These calculated values have been blurred a little, so none is exact.

For a copper interstitial neighboring a scandium-for-hafnium substitution in monoclinic hafnium oxide, we find the approximate HSE06 ε(0/+) − Ev to be about 2.54 eV.
Going by approximate r²SCAN, the ε(4−/2−) − Ev for an oxygen interstitial neighboring a magnesium-for-silicon substitution in β-silicon nitride (remark: the host may rearrange around Mg_Si–O_i(-4); Mg_Si–O_i(-4) may not be converged; Mg_Si–O_i can rearrange into a lower defect) should be 3.23 eV.
For a system consisting of an yttrium-for-zirconium substitution neighboring a strontium-for-hafnium substitution in HZO (Pc, atomically ordered alloy) (remark: the host may rearrange around Sr_Hf–Y_Zr(+1); the host may rearrange around Sr_Hf–Y_Zr(0)), the approximate r²SCAN ε(0/+) − Ev is about 0.23 eV.
The approximate PBE0 prediction for the ε(+/2+) − Ev of interstitial O next to interstitial O in cubic Y2O3 (Ia-3) is 0.77 eV.
The entry for Cl on Se's site next to a vacancy of W in 2H-WSe2 (P63/mmc) (remark: at or just beyond a band edge in HSE06) records the approximate r²SCAN ε(0/+) − Ev as about 0.3 eV.
Result for a hydrogen interstitial neighboring a hydrogen interstitial in 4H-silicon carbide, approximate HSE06 level, ε(0/2+) − Ev: about 0.8 eV.
Turning to Sn on In's site next to a vacancy of In in zinc-blende InP (F-43m) (remark: Sn_In–v_In(+1) can rearrange into a lower defect; Sn_In–v_In(0) can rearrange into a lower defect; Sn_In–v_In can rearrange into a lower defect), the approximate HSE06 ε(0/+) − Ev amounts to about 0.1 eV.
Method: approximate r²SCAN; property: ε(0/+) − Ev; structure: a substitutional selenium atom in silicon-I; value: 1.09 eV.
In the case of a nitrogen vacancy neighboring a beryllium-for-boron substitution in hexagonal boron nitride, the acceptor ionization energy (−/0) from approximate HSE06 is about 4.7 eV.
If you need the ε(0/+) − Ev for a hafnium-for-silicon substitution neighboring a gallium-for-silicon substitution in low quartz (silica) (remark: Ga_Si–Hf_Si(+1) has rearranged away from the named sites; Ga_Si–Hf_Si(0) has rearranged away from the named sites; the host may rearrange around Ga_Si–Hf_Si(+1)), approximate PBE0 gives about 0.15 eV.
For the ε(+/3+) − Ev of an oxygen vacancy neighboring a phosphorus-for-silicon substitution in zircon (ZrSiO4), approximate PBE0 yields about 2.82 eV.
Checked the approximate HSE06 ε(3−/−) − Ev for a hydrogen interstitial neighboring a magnesium-for-silicon substitution in beta-silicon nitride (P6_3/m) and got 4.24 eV.
The approximate r²SCAN data give the ε(2−/0) − Ev for Mg on Hf's site next to Sn on Hf's site in monoclinic HfO2 (P21/c) as about 0.6 eV.
At the approximate PBE0 level, the ε(0/+) − Ev for a silicon-for-zirconium substitution neighboring a germanium-for-zirconium substitution in monoclinic zirconia (P2_1/c) is 1.18 eV.
The ε(+/2+) − Ev obtained with approximate PBE0 for a hydrogen interstitial neighboring a magnesium-for-silicon substitution in α-quartz silica (remark: the host may rearrange around Mg_Si–H_i(+2); the host may rearrange around Mg_Si–H_i(+1)) is about 0.88 eV.
For an oxygen interstitial neighboring a carbon-for-nitrogen substitution in β-silicon nitride, the ε(+/2+) − Ev at the approximate HSE06 level of theory is 0.59 eV.
